Surrogate-model predictions

3C-SiC (F-43m), K on C's site next to a vacancy of Si / surrogate DFT-HSE06 (remark: shallow levels aren't counted) / triple donor level (3+/2+) above Ev 0.07 eV